Estimates for ideal, clean interfaces

| formula | functional | remark | work of separation [J/m²] |
|---|---|---|---|
| CaMg<sub>2</sub>Sb<sub>2</sub> (0001) grown on CdTe (111)B | ML-estimated r2SCAN+rVV10 | - | 0.86 |
| Hf<sub>5</sub>Si<sub>3</sub> (0001) grown on ScPd<sub>3</sub> (100) | ML-estimated r2SCAN+rVV10 | - | 4.36 |
| UO<sub>3</sub> (100) grown on NaBr (100) | ML-estimated r2SCAN+rVV10 | - | 0.37 |
| Au (100) grown on La<sub>2</sub>O<sub>2</sub>Se (01-11) | ML-estimated r2SCAN+rVV10 | this method failed a lab check: work of separation | 0.94 |
| CuAu<sub>3</sub> (100) grown on Sc<sub>3</sub>InN (100) | ML-estimated r2SCAN+rVV10 | - | 3.01 |
| AlB<sub>2</sub> (10-12) grown on Ta<sub>2</sub>C (10-10) | ML-estimated r2SCAN+rVV10 | - | 4.73 |
| Zr<sub>3</sub>AlN (001) grown on SrY<sub>2</sub>O<sub>4</sub> (100) | ML-estimated r2SCAN+rVV10 | this method failed a lab check: work of separation | 1.63 |
| C2/m CoGe(100) on P4/mbm YB4(001) | ML-estimated r2SCAN+rVV10 | - | 2.84 |
| Ta<sub>2</sub>O<sub>5</sub> (100) grown on Zn<sub>2</sub>PN<sub>3</sub> (100) | ML-estimated r2SCAN+rVV10 | - | 1.9 |
| NiSi (011) grown on V (110) | ML-estimated r2SCAN+rVV10 | - | 4.3 |
| LuIr<sub>2</sub> (100) grown on Ca<sub>2</sub>Si (001) | ML-estimated r2SCAN+rVV10 | this method failed a lab check: work of separation | 2.57 |
| MnPt (001) grown on BaSrTi<sub>2</sub>O<sub>6</sub> (110) [perovskite (100)] | ML-estimated r2SCAN+rVV10 | this method failed a lab check: work of separation | 2.47 |